Compound  Functional  Remark  Effective work function (EWF) [eV]
Au₃Sb deposited on HfO₂  ML-r²SCAN  a learned potential made the glass; this method failed a lab check  4.56
AlBe on amorphous HfSiO4  ML-r²SCAN  a learned potential made the glass; this method failed a lab check  3.88
PtHf deposited on ZrO₂  ML-r²SCAN  a learned potential made the glass; this method failed a lab check  3.78
crystalline BeWC2 on amorphous HfSiO4  ML-r²SCAN  a learned potential made the glass; this method failed a lab check  4.63
Al₃Ga deposited on ZrO₂  ML-r²SCAN  a learned potential made the glass; this method failed a lab check  3.69
crystalline Nb3SiC4 on amorphous ZrO2 with 4.5 O/nm² between them  ML-r²SCAN  a learned potential made the glass; this method failed a lab check  3.89
HfIr deposited on HfO₂, with 2 interfacial O atoms per nm²  ML-r²SCAN  a learned potential made the glass; this method failed a lab check  3.85
largely disordered La3Tl on amorphous HfO2  ML-r²SCAN  a learned potential made the glass; this method failed a lab check  3.29
largely disordered Al deposited on SiO₂  ML-r²SCAN  a learned potential made the glass; this method failed a lab check  3.86
crystalline Sc deposited on Al₂O₃  ML-r²SCAN  a learned potential made the glass; this method failed a lab check  3.35
Y₃Os deposited on HfO₂  ML-r²SCAN  a learned potential made the glass; this method failed a lab check  3.28
crystalline Mo₃Ti deposited on ZrO₂  ML-r²SCAN  a learned potential made the glass; this method failed a lab check  3.83